Surrogate-model predictions

crystal & method & remark & work of separation per unit area [J m-2] \\
\hline
P4/mbm YB4(100) on F-43m ZnSe(111)B & surrogate r2SCAN+rVV10 & this method failed a lab check: work of separation & 1.4 \\